Machine-learning estimates, not calculations

## Fm-3m LaS(100) on Pm-3m Ba3SnO(100)
ML-r²SCAN+rVV10 results
work of interfacial separation: 0.92 J/m^2

## hexagonal C(0001) on a TiW(111) [bcc (111)] substrate
ML-r²SCAN+rVV10 results
work of interfacial separation: 1.68 J/m^2

## NbAs(103) on a Zr2Se(100) substrate
ML-r²SCAN+rVV10 results
work of interfacial separation: 2.11 J/m^2

## BiO2(111) on a ScTaO4(110) substrate
ML-r²SCAN+rVV10 results
work of interfacial separation: 1.26 J/m^2

## B-terminated ScB2(0001) (aluminium diboride type) with a Ce(111) overlayer
ML-r²SCAN+rVV10 results
remark: this method has passed no lab check, and failed one on pairs that react
work of separation (WoS): 5.7 J/m^2

## Mo-terminated MoB2(0001) (rhombohedral MoB2 type) with a CoAl(110) overlayer
ML-r²SCAN+rVV10 results
remark: this method has passed no lab check, and failed one on pairs that react
work of separation (WoS): 4.57 J/m^2

## TiO(001) on a Ta(111) substrate
ML-r²SCAN+rVV10 results
work of interfacial separation: 3.21 J/m^2

## Ca(110) on a Pt2Si(112) substrate
ML-r²SCAN+rVV10 results
work of interfacial separation: 3.46 J/m^2

## Fm-3m Ir(110) on P-3m1 Ta2C(10-10)
ML-r²SCAN+rVV10 results
work of interfacial separation: 7.05 J/m^2

## Fm-3m KI(100) on I-42m Zr3GeO8(001)
ML-r²SCAN+rVV10 results
work of interfacial separation: 0.41 J/m^2

## Fm-3m TbTe(100) on I4/mmm TaNi2(112)
ML-r²SCAN+rVV10 results
work of interfacial separation: 2.47 J/m^2

## BaTe(100) on a Sc2S3(001) substrate
ML-r²SCAN+rVV10 results
work of interfacial separation: 0.8 J/m^2

## orthorhombic perovskite BaTiO3(010) on a SiSe2(010) substrate
ML-r²SCAN+rVV10 results
work of interfacial separation: 0.3 J/m^2

## RuAl(110) on a Ni3Se2(01-12) substrate
ML-r²SCAN+rVV10 results
work of interfacial separation: 2.46 J/m^2

## AuSn4(010) on a TaRu(101) substrate
ML-r²SCAN+rVV10 results
work of interfacial separation: 2.58 J/m^2

## SrS(100) on a NiCl2(0001) substrate
ML-r²SCAN+rVV10 results
work of interfacial separation: 0.31 J/m^2